A fitted model's guesses for possibly hypothetical materials (not first-principles results).

ML-DFT-r2SCAN predicts that tetragonal ScTaBPd3Rh3 (I4/mmm) has a vm of 3.02 km s⁻¹. ML-DFT-r2SCAN predicts that Mg2CoIr3 (C2/m) has a vm of 2.81 km s⁻¹. ML-DFT-r2SCAN gives rhombohedral barium hexafluororhodate(IV) (BaRhF6) (R-3) a vm of 2.32 km s⁻¹. ML-DFT-r2SCAN predicts that Y5Ti2Zn (Pm) has a vm of 2.64 km s⁻¹. ML-DFT-r2SCAN predicts that Cu7Te (Fm-3m) has a vm of 2.18 km s⁻¹. ML-DFT-r2SCAN gives orthorhombic Au3MgY4 (Pmmm) a vm of 2.13 km s⁻¹. ML-DFT-r2SCAN predicts that Sr2AgFe9 (R-3m) has a vm of 2.64 km s⁻¹. ML-DFT-r2SCAN predicts that LaNiAu2 (Cmcm) has a vm of 1.79 km s⁻¹. ML-DFT-r2SCAN predicts that Sc4Ag3Ca (R-3m) has a vm of 2.51 km s⁻¹. ML-DFT-r2SCAN gives tetragonal Fe2TiGeSi (I4mm) a vm of 3.48 km s⁻¹. ML-r2SCAN+U predicts that triclinic VSn7F12 (P-1) has a vm of 1.58 km s⁻¹. ML-DFT-r2SCAN predicts that cubic ZrTa4N3 (Pm-3m) has a vm of 3.24 km s⁻¹. ML-DFT-r2SCAN gives tetragonal Mo2MnHf3 (P4/mmm) a vm of 2.14 km s⁻¹. ML-DFT-r2SCAN gives Ag2Cu2Se3 (I41/amd) a vm of 1.53 km s⁻¹. ML-DFT-r2SCAN gives YNb3Ge8 (R3m) a vm of 3.85 km s⁻¹. ML-DFT-r2SCAN gives trigonal Au8Zn4Mg3Ca (P-3m1) a vm of 1.57 km s⁻¹. ML-DFT-r2SCAN gives tetragonal In2Au5Mg (P4/mmm) a vm of 1.23 km s⁻¹. ML-DFT-r2SCAN predicts that cubic SRh3C (Pm-3m) has a vm of 2.97 km s⁻¹. ML-DFT-r2SCAN gives orthorhombic Li5NCl2 (Immm) a vm of 3.93 km s⁻¹. ML-DFT-r2SCAN gives Nb6Ru16Bi7 (Fm-3m) a vm of 2.75 km s⁻¹. ML-r2SCAN+rVV10 predicts that orthorhombic Rb2Se2 (Pbam) has a vm of 1.78 km s⁻¹. ML-r2SCAN+rVV10 gives monoclinic V7Mg4AcBr32O8 (C2/m) a vm of 1.56 km s⁻¹. ML-DFT-r2SCAN gives Sc3TaTi4Sn4 (P2/m) a vm of 3.07 km s⁻¹. ML-DFT-r2SCAN gives V3SO9 (Cc) a vm of 2.92 km s⁻¹. ML-DFT-r2SCAN gives orthorhombic strontium indium sulfide (SrIn2S4) (Pnma) a vm of 2.88 km s⁻¹. ML-DFT-r2SCAN gives Sr3Au2Pb2 (C2/m) a vm of 1.66 km s⁻¹. ML-DFT-r2SCAN gives orthorhombic AuSr2Si (Amm2) a vm of 2.14 km s⁻¹. ML-DFT-r2SCAN predicts that rhombohedral Fe3ZnHf2 (R-3m) has a vm of 2.96 km s⁻¹. ML-DFT-r2SCAN predicts that orthorhombic Cr2Ru4Tm (Pnnm) has a vm of 2.95 km s⁻¹. ML-r2SCAN+rVV10 predicts that triclinic C8H8CrF3N4O3S (P-1) has a vm of 2.06 km s⁻¹. ML-DFT-r2SCAN predicts that cubic SnAu6Sr2 (Fm-3m) has a vm of 1.183 km s⁻¹. ML-DFT-r2SCAN gives monoclinic VCa2K5C3O13 (P21) a vm of 3.36 km s⁻¹.